# Predictions of a model fitted to DFT for real and hypothetical materials (not calculations)

an ML model of a learned potential run on non-crystalline SiSrON (29.3 at.% Si, 12 at.% Sr, 35.3 at.% O and 23.5 at.% N) finished: density = 3.28 g/cm³
an ML model of a learned potential run on non-crystalline aluminum tantalum silicon titanium oxide (Al0.49Ta0.38Si0.08Ti0.05O1.945) finished: density = 4.85 g/cm³
an ML model of a learned potential run on non-crystalline silicon aluminum titanium oxide (Si0.56Al0.4Ti0.04O1.8) finished: density = 2.40 g/cm³
an ML model of a learned potential run on amorphous Si39Sb7S54 finished: density = 2.04 g/cm³
an ML model of a learned potential run on non-crystalline Te-S-Ga-Si (14 at.% S, 6 at.% Ga and 6 at.% Si, balance Te) finished: density = 5.09 g/cm³
an ML model of a learned potential run on non-crystalline YSiON (26 at.% Y, 13.4 at.% Si, 50.3 at.% O and 10.3 at.% N) finished: density = 4.46 g/cm³
an ML model of a learned potential run on non-crystalline SiLaScON (20.5 at.% Si, 15.1 at.% La, 3.1 at.% Sc, 47.9 at.% O and 13.5 at.% N) finished: density = 4.43 g/cm³
an ML model of a learned potential run on amorphous Si59Y33Al8 oxide finished: density = 3.29 g/cm³
an ML model of a learned potential run on non-crystalline Se-Si (14 at.% Si, balance Se) finished: density = 3.67 g/cm³
an ML model of a learned potential run on amorphous Si48Y32Al20 oxynitride with 38% N finished: density = 3.71 g/cm³
an ML model of a learned potential run on non-crystalline magnesium silicon tantalum aluminum oxide (Mg0.53Si0.29Ta0.09Al0.09O1.47) finished: density = 3.46 g/cm³
an ML model of a learned potential run on non-crystalline silicon yttrium oxide (Si0.96Y0.04O1.98) finished: density = 2.28 g/cm³
an ML model of a learned potential run on non-crystalline silicon strontium oxide (Si0.62Sr0.38O1.62) finished: density = 3.21 g/cm³
an ML model of a learned potential run on amorphous Ge22Se20Te58 finished: density = 5.02 g/cm³
an ML model of a learned potential run on non-crystalline Se-Ge-Sb-S (29 at.% Ge, 21 at.% Sb and 15 at.% S, balance Se) finished: density = 4.61 g/cm³
an ML model of a learned potential run on non-crystalline As-Te-Si-Se (40 at.% Te, 13 at.% Si and 5 at.% Se, balance As) finished: density = 4.71 g/cm³
an ML model of a learned potential run on amorphous La-doped TeO2 (14 cation % La) finished: density = 4.90 g/cm³
an ML model of a learned potential run on non-crystalline silicon lanthanum oxide (Si0.54La0.46O1.77) finished: density = 4.36 g/cm³
an ML model of a learned potential run on amorphous Al43Y34Sc23 oxide finished: density = 4.01 g/cm³
an ML model of a learned potential run on non-crystalline silicon tantalum scandium oxide (Si0.51Ta0.27Sc0.22O2.025) finished: density = 3.95 g/cm³
an ML model of a learned potential run on amorphous Mg70Sb30 oxide finished: density = 3.82 g/cm³
an ML model of a learned potential run on amorphous Ge24S16Te60 finished: density = 4.86 g/cm³
an ML model of a learned potential run on amorphous As17Te20Se63 finished: density = 4.58 g/cm³
an ML model of a learned potential run on non-crystalline silicon scandium oxide (Si0.58Sc0.42O1.79) finished: density = 2.80 g/cm³